Learned estimates of DFT results for real and hypothetical materials (not calculations).

ML-r2SCAN run on (001) Be2TiMoSi2 surface in P-4m2, No. 115 finished: vacuum work function = 4.07 eV
ML-BEEF-vdW, on RPBE's structures run on (10-10) V2CuGa surface in P-6, No. 174 finished: OH adsorption energy (BEEF-vdW) = -1.31 eV
an ML model of a learned potential run on Si25As18S32Se25 glass finished: dens. = 2.63 g/cc
ML-r2SCAN run on TaMnAl in Imma, No. 74 finished: G = 124 GPa
ML-r2SCAN+rVV10 run on LaTaO4(100)/ZnAl2S4(110), lattice match 2 (remark: this method failed a lab check) finished: W_sep = 0.74 J/m2
ML-r2SCAN and r2SCAN+rVV10 run on Cs4KCu2Br7Cl6 in P-1 finished: optical permittivity ε_opt = 4.95
ML-HSE06 run on BaGaSbO in P63mc, No. 186 finished: optical permittivity ε_opt = 7.95
ML-r2SCAN+rVV10 with HSE06 band edges run on In(101)/Si3N4(0001) (β-silicon nitride structure) finished: n-SBH = 3.68 eV